Surrogate-model predictions

With ML-HSE06, we obtain for Li occupying one Al site directly beside a single Ti atom replacing Al in α-Al2O3 (remark: shallow levels aren't counted) a transition level above valence band (+2/+1) of 0.29 eV.
With ML-estimated HSE06, we obtain for the 1NN complex of Y on the Si sublattice with substitutional Zr on the Si site in α-quartz SiO2 (remark: shallow levels aren't counted) a position of the +1/0 level above the VBM of 1.18 eV.
Calculations on a Pd_C substitution paired with Sn substituting for C in 3C-SiC (space group F-43m) with ML-predicted HSE06 (remark: shallow levels aren't counted) yield a +1/0 level, VBM-referenced of 1.2 eV.
With ML-HSE06, we obtain for Sn on Ga's site next to interstitial Ga in β-Ga2O3 (space group C2/m) (remark: shallow levels aren't counted) a position of the +2/0 level above the VBM of 4.18 eV.
With surrogate HSE06, we obtain for the P_B-Be_i pair in h-BN (space group P63/mmc) (remark: shallow levels aren't counted) a ε(0/-1) − E_V of 4.62 eV.
Calculations on Ta on the La sublattice immediately neighbouring substitutional Te on the O site in hexagonal La2O3 (space group P-3m1) with estimated HSE06 (remark: shallow levels aren't counted) yield a thermodynamic charge transition level (+2/0) from the valence band of 4.31 eV.
Calculations on the P-on-N substitution as a nearest neighbour of Mn on the Al sublattice in wurtzite AlN with surrogate HSE06 (remark: shallow levels aren't counted) yield a transition level for 0/-1 relative to the VBM of 2.86 eV.
With ML-predicted HSE06, we obtain for C on Hf's site next to Li on Hf's site in HfZrO4 (space group Pc) (an ordered alloy) (remark: shallow levels aren't counted) a transition level above valence band (0/-1) of 1.23 eV.
With ML-HSE06, we obtain for the 1NN complex of Hf on the Zr sublattice with a single Y atom replacing Si in ZrSiO4 (space group I41/amd) (remark: shallow levels aren't counted) a +2/+1 ionization level above the VBM of 0.17 eV.
Calculations on the Si_Be substitutional defect immediately neighbouring the Ge_Be substitutional defect in wurtzite BeO with ML-estimated HSE06 (remark: shallow levels aren't counted) yield a +4/+2 thermodynamic level (from VBM) of 3.64 eV.
Calculations on the 1NN complex of an empty O lattice site with Co at an interstitial site in rock-salt MgO with ML-estimated HSE06 (remark: shallow levels aren't counted) yield a transition level above valence band (0/-1) of 5.97 eV.